Machine-learned estimates follow: all values approximate what the named method would give, and none is a calculation or measurement. Some random noise has been added.

ML-estimated HSE06 puts the binding energy (energy released when two neutral defects form a neutral pair) for the first-neighbour pair formed by the Mg-on-Ge substitution and the Pt interstitial in germanium at 1.7 eV.
Modelling Li on the Si sublattice directly beside a vacancy left by a missing Ge atom in SiGe with ML-estimated HSE06, one finds that the binding energy (separated minus paired, all defects neutral) is 1.80 eV.
At the ML-estimated HSE06 level, the attachment energy (one extra neutral interstitial joining a neutral cluster, positive if bound) for a complex of one vacancy and one S on adjoining lattice sites in Ge (Fd-3m) after capturing an interstitial Au atom is 3.81 eV.
Turning to Se substituting for Ge and a single Cr atom replacing Ge side by side in Ge (Fd-3m), the ML-estimated HSE06 binding energy (energy released when two neutral defects form a neutral pair) amounts to about 1.9 eV.
What does ML-estimated HSE06 give for the defect-pair binding energy of the first-neighbour pair formed by vanadium on the Si sublattice and an interstitial Cu atom in silicon (remark: all defects neutral)? about 0.85 eV.
